{"compound": "1L GeSe contacted by Ni(111)", "method": "ML-r2SCAN+rVV10 with HSE06 band edges", "remark": "this method failed a lab check", "n-type Schottky barrier height [eV]": 0.88}
{"compound": "amorphous (Ga2O3)0.342(ZnO)0.658", "method": "ML-r2SCAN+rVV10", "remark": "a learned potential made the glass", "elastic modulus [GPa]": 98}